CaAlO(AsO4) [Cmc21]; ML-r2SCAN; electronic permittivity 3.00
Pa2Ta2SnO11 [P-1]; ML-HSE06; electronic permittivity 4.76
ordered In0.25Ga0.75P [P-43m], Mg_In; ML-DD-RSH-CAM (remark: further charges may be stable); transition level above valence band (0/-1) 0.05 eV
Rb3NbSe4 [P-421c]; ML-r2SCAN+rVV10; electron effective mass 1.41 m_e
amorphous B0.8Er0.2O1.5 on a GaN substrate; ML-r2SCAN with hybrid band edges (remark: a learned potential made the glass; this method failed a lab check; 4f levels left out); electron barrier 3.83 eV
Fe3Rh2Ir3 [P4/mmm], (111) surface; ML-r2SCAN; work function 4.65 eV
InAlAs2(001) covered by PtIn2; ML-r2SCAN; interface energy 0.94 J/m²
SiHg3SOF6 [P21/m], (10-1) slab, from the bulk band edges; ML-HSE06; ionization potential 8.03 eV
amorphous Al2O3 with a crystalline Hf3NbN4 metal gate, interfacial oxygen 7 nm⁻²; ML-r2SCAN (remark: a learned potential made the glass); unrelaxed work of separation 4.44 J/m²
interface of GaAs1−xPx (x = 0.4375) with AlAs1−xPx (x = 0.75) grown on GaAs(001); ML-HSE06 + SOC (remark: this method failed a lab check); hole barrier from the first layer into the second 0.69 eV
tetragonal CuGaSe2(110) covered by zinc-blende BN(100), fit 2; ML-r2SCAN+rVV10 with HSE06 band edges; valence offset (film less substrate) -1.43 eV
Ba6PtHf5O18 [R-3m]; ML-r2SCAN (remark: without LO-TO splitting); highest zone-center phonon 807 cm-1